Estimates for ideal, clean interfaces

P63/m Ti3Se4(10-10) on F-43m CdS(110) by ML-r2SCAN+rVV10 (remark: this method failed a lab check: work of separation) → W_sep 0.91 J/m2
Fm-3m Cu (111) grown on Fd-3m LuRh2 (110) by ML-r2SCAN+rVV10 → W_sep 3.33 J/m2
Pm-3n Nb3Te (111) grown on R-3m Bi2GeTe4 (0001) by ML-r2SCAN+rVV10 (remark: this method failed a lab check: work of separation) → W_sep 2.2 J/m2
Pnma PdGe(011) on I41/amd YPO4(100) by ML-r2SCAN+rVV10 (remark: this method failed a lab check: work of separation) → W_sep 0.49 J/m2